Within ML-r2SCAN+rVV10, Si20.4Al6.7P6.3O66.6 glass (remark: a learned potential made the glass) is found to have a modulus of elasticity of 66 GPa. Ta14.9Ba11.4Hf8.3O65.3 glass was studied in ML-r2SCAN+rVV10 (remark: a learned potential made the glass), where its modulus of elasticity equals 70 GPa. Within ML-r2SCAN+rVV10, tin-arsenic-tellurium-selenium glass (6 at.% Sn, 10 at.% As, 26 at.% Te and 58 at.% Se) (remark: a learned potential made the glass) is found to have a modulus of elasticity of 16.2 GPa. Within ML-r²SCAN, glassy iron-nickel-silicon-phosphorus (79 at.% Fe, 3 at.% Ni, 11 at.% Si and 7 at.% P) (remark: a learned potential made the glass; the modulus is about 15% above a fully relaxed glass's) is found to have a modulus of elasticity of 150 GPa. Si28.2Ba16.6O19.3N35.9 glass was studied in ML-r2SCAN+rVV10 (remark: a learned potential made the glass), where its modulus of elasticity equals 85 GPa. Within ML-r²SCAN, glassy zirconium-iron-copper-tungsten (75 at.% Zr, 13 at.% Fe, 6 at.% Cu and 6 at.% W) (remark: a learned potential made the glass; the modulus is about 15% above a fully relaxed glass's) is found to have a modulus of elasticity of 68 GPa. amorphous Sb26Se67S7 was studied in ML-r2SCAN+rVV10 (remark: a learned potential made the glass), where its modulus of elasticity equals 17.9 GPa. Within ML-r2SCAN+rVV10, amorphous Hf74Co16La10 oxide (remark: a learned potential made the glass) is found to have a modulus of elasticity of 133 GPa. amorphous Co74B10Ta8Fe8 was studied in ML-r²SCAN (remark: a learned potential made the glass; the modulus is about 15% above a fully relaxed glass's), where its modulus of elasticity equals 168 GPa. amorphous Ga14In8Te78 was studied in ML-r2SCAN+rVV10 (remark: a learned potential made the glass), where its modulus of elasticity equals 22.2 GPa. zirconium-aluminum-silicon-boron glass (14 at.% Zr, 4 at.% Al, 65 at.% Si and 17 at.% B) was studied in ML-r²SCAN (remark: a learned potential made the glass; the modulus is about 15% above a fully relaxed glass's), where its modulus of elasticity equals 113 GPa. germanium-antimony-tellurium-sulfur glass (34 at.% Ge, 6 at.% Sb, 21 at.% Te and 39 at.% S) was studied in ML-r2SCAN+rVV10 (remark: a learned potential made the glass), where its modulus of elasticity equals 22.7 GPa.